Estimates, from a fitted model

For each compound: ML-estimated Debye temperature [kelvins]; ML-estimated formation enthalpy [eV/atom]
Tb3FeO6 | 427 -3.3
La3YInSi9Rh4 | 376 -0.9
YGaIr (space group Pnma) | 231 -0.8
Zr2Ni0.35Fe0.65 (space group I4/mcm, #140) | 243 -0.25
ScB2C | 926 -0.65
Al9BaV2 | 463 -0.26
LaNi2P0.96Ge1.04 | 371 -0.9
CeOs4C12 | 461 0.05
La0.17Co1.2Rh2.8Sb11.64 | 277 -0.31
Ca2Co | 215 -0.01
CuMg2InSe4 | 240 -1.0
Pd3Pt5 | 258 -0.02
Na2PbBi | 136 -0.38
NaCo2As2 | 254 -0.36
Zn2TeMoO6 (space group P21/c, #14) | 288 -1.7
ScAu2Ge2 | 206 -0.42
Cd2Os1.6W0.4O7 (space group Fd-3m) | 387 -1.4
YPbNi2 | 240 -0.41
Pd5GeAs | 275 -0.46
Ta0.2Rh0.8 | 404 -0.42
Co(SiGe)3 | 421 -0.09
Sr8Ga10.29Si35.71 | 391 -0.22
Y(Sb3Pt)4 | 220 -0.50
Y3B2Rh5 | 391 -0.79
Ca2Fe4Si2Se7S3 | 244 -0.9
SrCdGeSe4 (space group Ama2, #40) | 202 -1.0
CaNSb | 282 -0.69
Cr4GeS3 | 382 -0.62
Eu0.92Ni4Sb2.68Sn9.32 | 246 -0.33
MgAsPt3 | 205 -0.59
Ba0.08K0.92SbO3 | 390 -1.9
YbZn2Bi2 (space group P-3m1, #164) | 164 -0.41